Estimated by a model fitted to DFT

estimated r2SCAN+rVV10 predicts that I4/mcm Hf2Si(101) on I4/m Ti4O5(100) has an interface separation energy of 3.05 J m-2.
estimated r2SCAN+rVV10 gives P4/nmm PaAs2(001) on Pbam Ru5Si3(100) an interface separation energy of 3.06 J m-2.
estimated r2SCAN+rVV10 gives the C (100) [Fd-3m]/HfO2 (100) [P42/nmc] interface an interface separation energy of 1.35 J m-2.
estimated r2SCAN+rVV10 predicts that the Au (111) [Fm-3m]/Ir (111) [Fm-3m] interface has an interface separation energy of 3.05 J m-2.
estimated r2SCAN+rVV10 predicts that the CaMg2Sb2 (0001) [P-3m1]/ZrO2 (111) [Fm-3m] interface has an interface separation energy of 0.8 J m-2.
estimated r2SCAN+rVV10 gives the Sr2Sn (001) [Pnma]/MgSe (100) [Fm-3m] interface an interface separation energy of 0.65 J m-2.
estimated r2SCAN+rVV10 predicts that the YZn (110) [Pm-3m]/Ti9Se2 (100) [Pbam] interface has an interface separation energy of 2.81 J m-2.
estimated r2SCAN+rVV10 predicts that Pm-3m SrHg(100) on R-3 La4Ti3O12(0001) (remark: this method failed a lab check: work of separation) has an interface separation energy of 1.18 J m-2.
estimated r2SCAN+rVV10 predicts that the RuO2 (100) [P42/mnm]/BP (100) [F-43m] interface (remark: this method failed a lab check: work of separation) has an interface separation energy of 3.57 J m-2.
estimated r2SCAN+rVV10 predicts that the VN (100) [Fm-3m]/Co2MnSn (100) [Fm-3m] interface has an interface separation energy of 4.49 J m-2.
estimated r2SCAN+rVV10 predicts that the FeGa3 (001) [P42/mnm]/SnO (001) [P4/nmm] interface has an interface separation energy of 0.47 J m-2.
estimated r2SCAN+rVV10 gives the LaAlO3 (10-14) [R-3c]/GeTe (11-20) [R3m] interface an interface separation energy of 0.78 J m-2.
estimated r2SCAN+rVV10 predicts that the Ge (110) [Fd-3m]/CaZn2As2 (10-11) [P-3m1] interface has an interface separation energy of 0.75 J m-2.
estimated r2SCAN+rVV10 gives Pnma NdScO3(001) on P-4m2 Ga2AsP(112) [zincblende (110)] an interface separation energy of 1.42 J m-2.
estimated r2SCAN+rVV10 gives Fm-3m Rh2P(100) on R-3m PdCoO2(0001) an interface separation energy of 4.45 J m-2.
estimated r2SCAN+rVV10 predicts that P63/mcm Zr5Al3C(10-10) on Pnma PrScO3(100) (remark: this method failed a lab check: work of separation) has an interface separation energy of 2.02 J m-2.
estimated r2SCAN+rVV10 gives Fm-3m Rh(110) on Amm2 BaTiO3(010) (remark: this method failed a lab check: work of separation) an interface separation energy of 1.44 J m-2.
estimated r2SCAN+rVV10 gives the LaSb (100) [Fm-3m]/ScNi2 (110) [Fd-3m] interface an interface separation energy of 2.25 J m-2.
estimated r2SCAN+rVV10 gives the Mo-ended MoB2 (0001)/TiN (001) interface (remark: this method has passed no lab check, and failed one on pairs that react) a work of interfacial separation per unit area of 2.76 J m-2.
estimated r2SCAN+rVV10 predicts that the Mo2GaC (0001) [P63/mmc]/ThNi2 (0001) [P6/mmm] interface has an interface separation energy of 5.01 J m-2.
estimated r2SCAN+rVV10 predicts that P-421c Pd4Se(110) on Fm-3m Mg2Si(110) (remark: this method failed a lab check: work of separation) has an interface separation energy of 3.41 J m-2.
estimated r2SCAN+rVV10 gives the BaNiF6 (11-20) [R-3m]/RbLuSe2 (0001) [R-3m] interface an interface separation energy of 0.74 J m-2.
estimated r2SCAN+rVV10 gives the Al (111) [Fm-3m]/Cu2SnTe3 (010) [Imm2] interface an interface separation energy of 0.87 J m-2.
estimated r2SCAN+rVV10 predicts that TiN(001) on ScPO4(100) (zircon structure) (remark: this method failed a lab check: a work of adhesion's change between two substrates) has a work of interfacial separation per unit area of 0.8 J m-2.